ML estimates:

When TiO$_{2}$–Nb$_{2}$O$_{5}$–SrO–Al$_{2}$O$_{3}$ glass (75.6 mol% TiO$_{2}$, 14.5 mol% Nb$_{2}$O$_{5}$, 8.1 mol% SrO, 1.7 mol% Al$_{2}$O$_{3}$) is calculated with ML-r²SCAN+rVV10 (remark: a learned potential made the glass), the density is 4.18 g/cm³. We ran ML-r²SCAN+rVV10 on amorphous P10Si21Se69 (remark: a learned potential made the glass) and found that its density is 3.45 g/cm³. We ran ML-r²SCAN+rVV10 on Ga$_{19}$Ge$_{32}$P$_{11}$Se$_{38}$ glass (at.%) (remark: a learned potential made the glass) and found that its density is 4.73 g/cm³. We ran ML-r²SCAN+rVV10 on SnO$_{2}$–In$_{2}$O$_{3}$–SiO$_{2}$–ZnO glass (74.9 mol% SnO$_{2}$, 11.7 mol% In$_{2}$O$_{3}$, 7.8 mol% SiO$_{2}$, 5.6 mol% ZnO) (remark: a learned potential made the glass) and found that its density is 6.34 g/cm³. When In$_{2}$O$_{3}$-Ga$_{2}$O$_{3}$-SnO$_{2}$ glass (molar ratio 76.2:14.3:9.5) is calculated with ML-r²SCAN+rVV10 (remark: a learned potential made the glass), the density is 6.68 g/cm³. When amorphous P17S83 is calculated with ML-r²SCAN+rVV10 (remark: a learned potential made the glass), the density is 2.05 g/cm³. When amorphous Si39Hf33Sr28 oxide is calculated with ML-r²SCAN+rVV10 (remark: a learned potential made the glass), the density is 5.19 g/cm³. We ran ML-r²SCAN+rVV10 on Se$_{72}$S$_{28}$ glass (at.%) (remark: a learned potential made the glass) and found that its density is 3.61 g/cm³. When Ga$_{2}$O$_{3}$–ZrO$_{2}$ glass (49.3 mol% Ga$_{2}$O$_{3}$, 50.7 mol% ZrO$_{2}$) is calculated with ML-r²SCAN+rVV10 (remark: a learned potential made the glass), the density is 5.27 g/cm³. When amorphous Si76In24 oxynitride with 26% N is calculated with ML-r²SCAN+rVV10 (remark: a learned potential made the glass), the density is 3.56 g/cm³. When Al$_{2}$O$_{3}$–GeO$_{2}$–SiO$_{2}$ glass (35.1 mol% Al$_{2}$O$_{3}$, 39.2 mol% GeO$_{2}$, 25.7 mol% SiO$_{2}$) is calculated with ML-r²SCAN+rVV10 (remark: a learned potential made the glass), the density is 3.33 g/cm³. We ran ML-r²SCAN+rVV10 on Si$_{0.48}$Al$_{0.34}$La$_{0.18}$O$_{1.18}$N$_{0.37}$ glass (remark: a learned potential made the glass) and found that its density is 3.64 g/cm³.